formula; method; remark; work of separation (WoS) [J/m²]
ZrTe₂(0001) on BaAl₂Te₄(100), coincidence cell 2; ML-r2SCAN+rVV10; this method failed a lab check; 0.17